# Neural-network predictions for possibly hypothetical materials (not simulated directly)

crystal  method  remark  formation energy [eV/atom]
amorphous silicon titanium oxide (Ti/(Si+Ti) = 0.11)  ML-r2SCAN meta-GGA  a learned potential made the glass  -2.9
amorphous Ge₂₆Se₅₀Si₂₄  ML-r2SCAN+D3  a learned potential made the glass  -0.2
amorphous Sb₆Se₂₁Si₃₆Te₃₇  ML-r2SCAN+D3  a learned potential made the glass  -0.1
amorphous Si₀.₇₃La₀.₁₄Sc₀.₁₃OxNy (N/(N+O) = 0.27)  ML-r2SCAN meta-GGA  a learned potential made the glass  -2.6